compound  space group  case  method  remark  result
FePt/c-BN(001) metal-semiconductor junction  -  -  ML-r²SCAN  -  interface energy 4.57 J/m²
Y₀.₆Si₀.₄O₁.₇ gate dielectric on Ga₂AsP  -  -  ML-r²SCAN with hybrid band edges  a learned potential made the glass; this method failed a lab check  electron barrier 2.16 eV
Y₂RhBi  Cmce, orthorhombic  -  ML-r²SCAN+rVV10  -  estimated band gap 0.00 eV
P63/mmc Be(0001) on Fm-3m PbSe(100)  -  -  ML-r²SCAN+rVV10  this method failed a lab check  work of separation 0.67 J/m²
(0001)-oriented ScZr₂Mn₉ surface  R3̄m, rhombohedral  -  ML-r²SCAN  -  surface energy 1.97 J/m²
SmYNi  P4/nmm, tetragonal  -  ML-r²SCAN  -  shear modulus 18.4 GPa
junction between In₀.₁₈₇₅Al₀.₆₂₅Ga₀.₁₈₇₅As and Al₀.₁₈₇₅Ga₀.₈₁₂₅As₀.₈₁₂₅Sb₀.₁₈₇₅ (substrate: Ge(110))  -  -  ML-HSE06 with spin–orbit coupling  this method failed a lab check  hole barrier from the first layer into the second -0.48 eV
tantalum-magnesium-titanium-nitrogen glass (39 at.% Ta, 37 at.% Mg, 12 at.% Ti and 12 at.% N)  -  -  ML-r²SCAN  a learned potential made the glass; the modulus is about 15% above a fully relaxed glass's  Young's modulus 93 GPa
Pb5Hf4MoO15  R3c  neutral O vacancy, O-rich  ML-r²SCAN  -  defect formation energy 5.17 eV
Fm-3m Au(111) on P-31m CdAs2O6(10-12)  -  -  ML-r²SCAN+rVV10 with HSE06 band edges  this method failed a lab check  electron barrier 0.83 eV
Ba₇Zr(AlO₃)₆  R3̄, rhombohedral  -  ML-HSE06  -  electronic permittivity 3.13
junction between K₀.₅Na₀.₅NbO₃ and LaScO₃ (substrate: Ba₀.₅Ca₀.₅HfO₃(001))  -  -  an ML model of a dielectric-dependent hybrid with spin–orbit coupling  this method failed a lab check  hole barrier from the first layer into the second 0.35 eV
Ge₁₅AsF₆₄  C2, monoclinic  -  ML-rev-vdW-DF2  -  energy of formation -2.36 eV per atom
HgCdSeS  R3m, rhombohedral  Hᵢ, in the growth limit that most favours this defect  ML-r²SCAN+rVV10 with HSE06 band edges  further charges may be stable  formation energy with Fermi level in mid gap 0.87 eV
PtSiS₄  C2/m, monoclinic  -  ML-r²SCAN+rVV10  without LO-TO splitting  top optical phonon 446 cm⁻¹
Al₂BeO₄  Fddd, orthorhombic  -  ML-r²SCANh  -  electronic permittivity 2.93
(010)-oriented NaMoAsS surface  Pm, monoclinic  from the bulk band edges  ML-r²SCAN+rVV10  -  ionization potential 3.85 eV
crystalline Mo₃ZrN₄ on a ZrO₂ substrate, interfacial oxygen 2 nm⁻²  -  -  ML-r²SCAN  a learned potential made the glass  unrelaxed work of separation 3.83 J/m²
CuSc₂O₄  I4₁/amd, tetragonal  -  ML-HSE06  -  energy of formation -2.76 eV per atom
Pnma NiSi(001) on Pm-3m CsAu(110)  -  -  ML-r²SCAN+rVV10 with HSE06 band edges  this method failed a lab check  electron barrier -0.03 eV
Cs2Rb2LiCuAs2  Cmcm  Cu migration by the interstitial mechanism, charge: 1, path: the easiest  ML-HSE06 on a learned potential's paths  -  migration barrier 0.36 eV
IrSiO₄  Pmma, orthorhombic  -  ML-r²SCAN  -  energy of formation -1.81 eV per atom
Ca₂Cd₄Cu₂H₂O₇  P2₁, monoclinic  at T = 300 K  ML-r²SCAN+rVV10  -  isotopically pure lattice thermal conductivity 2.13 W/(m K)
FeZn₁₃/Si(110) metal-semiconductor junction, with S segregation  -  -  ML-r²SCAN  -  interface energy 0.66 J/m²